strontium titanium niobium oxide (Sr₃TiNb₄O₁₅) in Pc
functional: ML-DD-r2SCANH with spin-orbit coupling
excess of the smallest direct bandgap over the fundamental bandgap at the DD-r2SCANH level: 0.198 eV

Sr3PbNb4O15 in Pc
functional: ML-DD-r2SCANH with spin-orbit coupling
excess of the smallest direct bandgap over the fundamental bandgap at the DD-r2SCANH level: 0.163 eV

Au₂CrO₃S₃Sb in P1̄
functional: ML-DD-r2SCANH with spin-orbit coupling
excess of the smallest direct bandgap over the fundamental bandgap at the DD-r2SCANH level: 0.108 eV

Na3BaYSiN4 in C2/m
functional: ML-DD-r2SCANH with spin-orbit coupling
excess of the smallest direct bandgap over the fundamental bandgap at the DD-r2SCANH level: 0.101 eV